AlHf2N3 (P63mc)
functional: ML-GGA-PBEsol
bulk modulus: 239 GPa